Estimated by a model fitted to DFT

CaF2 (110) with a MnIr (110) overlayer was studied in ML-predicted r²SCAN+rVV10 (remark: this method failed a lab check: work of separation), where its work of separation per unit area equals 0.99 J/m2.

Within ML-predicted r²SCAN+rVV10, LiTl (110) with an AcH2 (110) overlayer is found to have a work of separation per unit area of 1.04 J/m2.

Au (001) on top of corundum-type In2O3 (0001) was studied in ML-predicted r²SCAN+rVV10 (remark: this method failed a lab check: a work of adhesion's change between two substrates), where its interface separation energy equals 1.13 J/m2.

Within ML-predicted r²SCAN+rVV10, LaPd3 (111) with a Re (0001) overlayer is found to have a work of separation per unit area of 3.18 J/m2.

Within ML-predicted r²SCAN+rVV10, MoGe2 (001) with a Mo2N (001) overlayer is found to have a work of separation per unit area of 3.34 J/m2.

Within ML-predicted r²SCAN+rVV10, P4/mmm BaNb4O6(100) on I4/mcm Co2B(101) is found to have a work of separation per unit area of 3.75 J/m2.

Within ML-predicted r²SCAN+rVV10, YGa2 (11-20) with a NdZn (100) overlayer is found to have a work of separation per unit area of 2.29 J/m2.

HfB12 (100) with an YSi (001) overlayer was studied in ML-predicted r²SCAN+rVV10, where its work of separation per unit area equals 2.97 J/m2.

Within ML-predicted r²SCAN+rVV10, Ba3P4 (110) with a SrAgP (10-10) overlayer is found to have a work of separation per unit area of 0.76 J/m2.

Within ML-predicted r²SCAN+rVV10, P63/mmc Tm(10-11) on Fm-3m ZrO2(111) (remark: this method failed a lab check: work of separation) is found to have a work of separation per unit area of 2.34 J/m2.

Within ML-predicted r²SCAN+rVV10, Im-3m W(110) on R-3m RbSmSe2(0001) (remark: this method failed a lab check: work of separation) is found to have a work of separation per unit area of 0.36 J/m2.

Within ML-predicted r²SCAN+rVV10, KAlF4 (001) with a triclinic HfZrO4 (001) [baddeleyite (001)] overlayer is found to have a work of separation per unit area of 0.29 J/m2.